Surrogate-model predictions

Task: estimate the surrogate HSE06 result for Sc on Hf's site next to Si on Hf's site in o-HfO2 [Pca21].
Answer: binding energy (positive if they attract) (between neutral defects) 0.62 eV

Q: What does ML-estimated HSE06 give for the Al_Si-Ni_i complex in 4H-SiC [P63mc]?
A: The binding energy of the neutral pair is 1.8 eV.